Crystal; Symmetry; System; Functional; Remark; Result
C22H32S4; P-1, #2; sulfur-on-carbon antisite; ML-r2SCAN+rVV10 with HSE06 band edges; further charges may be stable; (0/−) acceptor level above the valence band 3.2 eV
a-HfSiO4 covered by crystalline Zr3Nb, with 4.5 interfacial O atoms per nm²; -; -; ML-r2SCAN meta-GGA; "a learned potential made the glass; this method failed a lab check"; eWF 4.0 eV
CsCa2GeO4F; I4/mcm, #140; -; ML-r2SCAN meta-GGA; -; high-frequency dielectric constant ε_∞ (r2SCAN) 3.1
AgLi2Te3; Cc, #9; -; ML-r2SCAN+rVV10; -; formation energy -0.5 eV per atom